Neural-network predictions for materials that may not exist (not first-principles results):

ML-r2SCAN meta-GGA run on AuCu5Zn4 [P4/mmm] finished: interband ε_2 averaged over 800–2500 nm = 20
ML-r²SCAN+rVV10 run on Ca5Ga2Sb [I4/mcm] finished: interband ε_2 averaged over 800–2500 nm = 15
ML-r2SCAN meta-GGA run on Ba3EuGa [Pmmn] finished: interband ε_2 averaged over 800–2500 nm = 25
ML-r2SCAN meta-GGA run on La5BS4 [Imm2] finished: interband ε_2 averaged over 800–2500 nm = 13
ML-r2SCAN meta-GGA run on PrBi2SnSb [P4/nmm] finished: interband ε_2 averaged over 800–2500 nm = 46
ML-r2SCAN meta-GGA run on Sr4MgCd3In24 [P3m1] finished: interband ε_2 averaged over 800–2500 nm = 76
ML-r²SCAN+U run on CoPd2HfO6 [C2/m] finished: interband ε_2 averaged over 800–2500 nm = 3
ML-r2SCAN meta-GGA run on La4Ni2InB6 [R-3m] finished: interband ε_2 averaged over 800–2500 nm = 29
ML-r²SCAN+rVV10 run on Zr2AlSe2 [R-3m] finished: interband ε_2 averaged over 800–2500 nm = 16
ML-r2SCAN meta-GGA run on Sc2Rh3Mg [P-3m1] finished: interband ε_2 averaged over 800–2500 nm = 42
ML-r2SCAN meta-GGA run on RhCu3Ga [Cmcm] finished: interband ε_2 averaged over 800–2500 nm = 37
ML-r2SCAN meta-GGA run on Ti4Zn5CoCu2Ir10 [R3m] finished: interband ε_2 averaged over 800–2500 nm = 35
ML-r2SCAN meta-GGA run on GdYNi3As3 [R-3m] finished: interband ε_2 averaged over 800–2500 nm = 25
ML-r2SCAN meta-GGA run on Sn2BiN [P6_3/mmc] finished: interband ε_2 averaged over 800–2500 nm = 33
ML-r2SCAN meta-GGA run on Li4GaSi [P4/mcc] finished: interband ε_2 averaged over 800–2500 nm = 11
ML-r2SCAN meta-GGA run on Ru4Pt5Au [P4/mmm] finished: interband ε_2 averaged over 800–2500 nm = 89